| Crystal | Symmetry | Case | Theory | Remark | Result |
|---|---|---|---|---|---|
| calcium orthovanadate | Cmce, no. 64 | substitutional Ru on the vanadium site | an ML model of the study of a defect (r2SCAN, against HSE06's band edges) | further charges may be stable | defect formation energy at mid-gap under the most favorable growth conditions 1.36 eV |
| P63mc BeO(10-10) on R-3m Sr3P2O8(01-12) | - | - | ML-r2SCAN+rVV10 with HSE06 band edges | - | barrier height for holes going from BeO to Sr3P2O8 -0.16 eV |
| β-AlxIn1−xGaO3 (x = 0.75)–β-(AlxIn1−x)2O3 (x = 0.75) heterointerface (substrate: β-Al1.25In0.5Ga0.25O3(001)) | - | - | an ML model of a dielectric-dependent hybrid + spin-orbit coupling | this method failed a lab check | barrier height for electrons going from β-Al0.75In0.25GaO3 to β-Al1.5In0.5O3 0.36 eV |
| K2Mg(AsH2)4 | P-1, no. 2 | - | ML-r2SCAN meta-GGA | - | low-frequency dielectric constant 6.50 |
| Ca6Al2I3Cl13 | P42/nmc, no. 137 | - | ML-r2SCAN+rVV10 | - | predicted band gap 3.26 eV |
| Al4Sb4Te5Se2S5 | P1, no. 1 | - | ML-r2SCAN and r2SCAN+rVV10 | - | ε∞ 9.5 |
| amorphous Pt55B23P17Si5 oxynitride with 40% N | - | - | ML-r2SCAN with HSE06's shift | a learned potential made the glass; this method failed a lab check | predicted E_Tauc 3.05 eV |
| a-Hf0.71La0.16Ti0.13O1.92 | - | - | ML-r2SCAN+rVV10 | a learned potential made the glass | density ρ 8.25 g/cm^3 |
| Nb8Rh | I4/mmm | (301) surface | ML-RPBE | - | H adsorption energy (RPBE) -0.84 eV |
| CuTiS2 | P-3m1, no. 164 | (10-13) facet | ML-r2SCAN meta-GGA | - | electron work function 4.67 eV |
| LuSeBr | Pmmn, no. 59 | - | ML-r2SCAN meta-GGA | - | formation energy from the elements -2.10 eV per atom |
| a-Ge0.07As0.11Se0.73S0.09 | - | - | ML-r2SCAN+D3 | a learned potential made the glass | ΔE_form 0.00 eV per atom |
| monoclinic bismuth titanate | - | substitutional Zr on the Bi site, defect formation energy minimized over growth conditions | ML-r2SCAN with HSE06 band edges | further charges may be stable | formation energy with the Fermi level at midgap 0.51 eV |
| amorphous As8Ge6Se86 | - | - | ML-r2SCAN+rVV10 | a learned potential made the glass | per-atom formation energy 0.02 eV per atom |
| OsCo3Ge | Cmcm, no. 63 | (001) facet | ML-r2SCAN meta-GGA | - | electron work function 4.77 eV |
| amorphous Hf52Te28Zn20 oxide | - | - | ML-r2SCAN+rVV10 | a learned potential made the glass | per-atom formation energy -2.65 eV per atom |